At the ML-r²SCAN with hybrid band edges level, a-Be0.9Ti0.1O1.1/GaN (remark: a learned potential made the glass; this method failed a lab check) shows a conduction band offset (Be0.9Ti0.1O1.1 minus GaN) of 2.0 eV.

According to ML-r²SCAN with hybrid band edges, a-Hf0.8Ga0.2O1.9/GaN (remark: a learned potential made the glass; this method failed a lab check) has a conduction band offset (Hf0.8Ga0.2O1.9 minus GaN) of 1.7 eV.

According to ML-r²SCAN with hybrid band edges, a-Nb0.7Ga0.3O2.2/InAs (remark: a learned potential made the glass; this method failed a lab check) has a conduction band offset (Nb0.7Ga0.3O2.2 minus InAs) of 2.3 eV.

According to ML-r²SCAN with hybrid band edges, a-Si0.7Zn0.3O1.7/GaAs (remark: a learned potential made the glass; this method failed a lab check) has a conduction band offset (Si0.7Zn0.3O1.7 minus GaAs) of 2.4 eV.

According to ML-r²SCAN with hybrid band edges, a-Ta2O5/4H-SiC (remark: a learned potential made the glass; this method failed a lab check) has a conduction band offset (Ta2O5 minus 4H-SiC) of 0.4 eV.

At the ML-r²SCAN with hybrid band edges level, amorphous Nb0.7Er0.3O2.2 on monolayer MoSe2 (remark: a learned potential made the glass; this method failed a lab check; 4f levels left out) shows a conduction band offset (Nb0.7Er0.3O2.2 minus MoSe2) of 0.5 eV.

At the ML-r²SCAN with hybrid band edges level, a-Zr0.9In0.1O1.42N0.35/monolayer WS2 (remark: a learned potential made the glass; this method failed a lab check) shows a conduction band offset (Zr0.9In0.1O1.42N0.35 minus WS2) of 1.2 eV.

According to ML-r²SCAN with hybrid band edges, amorphous P2O3 on Si (remark: a learned potential made the glass; this method failed a lab check) has a conduction band offset (P2O3 minus Si) of 3.8 eV.

According to ML-r²SCAN with hybrid band edges, a-Ti0.8Al0.2Se1.9/4H-SiC (remark: a learned potential made the glass; this method failed a lab check) has a conduction band offset (Ti0.8Al0.2Se1.9 minus 4H-SiC) of 0.1 eV.

At the ML-r²SCAN with hybrid band edges level, amorphous TiZnO3 on Si (remark: a learned potential made the glass; this method failed a lab check) shows a conduction band offset (TiZnO3 minus Si) of 0.5 eV.

According to ML-r²SCAN with hybrid band edges, a-N0.9Sr0.1O2.35/monolayer MoTe2 (remark: a learned potential made the glass; this method failed a lab check) has a conduction band offset (N0.9Sr0.1O2.35 minus MoTe2) of 1.1 eV.

At the ML-r²SCAN with hybrid band edges level, a-Nb2Si2O9/Ge (remark: a learned potential made the glass; this method failed a lab check) shows a conduction band offset (Nb2Si2O9 minus Ge) of 1.7 eV.

At the ML-r²SCAN with hybrid band edges level, amorphous Nb0.9Sn0.1O2.45 on GaN (remark: a learned potential made the glass; this method failed a lab check) shows a conduction band offset (Nb0.9Sn0.1O2.45 minus GaN) of 0.7 eV.

At the ML-r²SCAN with hybrid band edges level, a-Dy0.7Ga0.3O0.91N0.39/4H-SiC (remark: a learned potential made the glass; this method failed a lab check; 4f levels left out) shows a conduction band offset (Dy0.7Ga0.3O0.91N0.39 minus 4H-SiC) of -0.3 eV.

At the ML-r²SCAN with hybrid band edges level, a-Ba0.7Si0.3O0.95N0.24/4H-SiC (remark: a learned potential made the glass; this method failed a lab check) shows a conduction band offset (Ba0.7Si0.3O0.95N0.24 minus 4H-SiC) of 0.2 eV.

According to ML-r²SCAN with hybrid band edges, a-MgTiO3/GaAs (remark: a learned potential made the glass; this method failed a lab check) has a conduction band offset (MgTiO3 minus GaAs) of 1.2 eV.

According to ML-r²SCAN with hybrid band edges, amorphous Ge1O0.8N0.8 on GaN (remark: a learned potential made the glass; this method failed a lab check) has a conduction band offset (Ge1O0.8N0.8 minus GaN) of 0.5 eV.

At the ML-r²SCAN with hybrid band edges level, a-Zr0.8Al0.2O1.38N0.35/InAs (remark: a learned potential made the glass; this method failed a lab check) shows a conduction band offset (Zr0.8Al0.2O1.38N0.35 minus InAs) of 2.5 eV.

At the ML-r²SCAN with hybrid band edges level, a-Be0.6Zr0.4O1.4/monolayer WSe2 (remark: a learned potential made the glass; this method failed a lab check) shows a conduction band offset (Be0.6Zr0.4O1.4 minus WSe2) of 1.8 eV.

At the ML-r²SCAN with hybrid band edges level, amorphous Sr0.7Hf0.3O1.3 on GaN (remark: a learned potential made the glass; this method failed a lab check) shows a conduction band offset (Sr0.7Hf0.3O1.3 minus GaN) of 1.6 eV.

According to ML-r²SCAN with hybrid band edges, amorphous Si0.8Hf0.2N1.27 on 4H-SiC (remark: a learned potential made the glass; this method failed a lab check) has a conduction band offset (Si0.8Hf0.2N1.27 minus 4H-SiC) of 0.9 eV.

According to ML-r²SCAN with hybrid band edges, a-La0.5Si0.5O1.07N0.46/Si (remark: a learned potential made the glass; this method failed a lab check) has a conduction band offset (La0.5Si0.5O1.07N0.46 minus Si) of 1.9 eV.

According to ML-r²SCAN with hybrid band edges, amorphous Be0.7Hf0.3O1.3 on GaN (remark: a learned potential made the glass; this method failed a lab check) has a conduction band offset (Be0.7Hf0.3O1.3 minus GaN) of 2.5 eV.

At the ML-r²SCAN with hybrid band edges level, a-PbSrO3/GaN (remark: a learned potential made the glass; this method failed a lab check) shows a conduction band offset (PbSrO3 minus GaN) of 0.3 eV.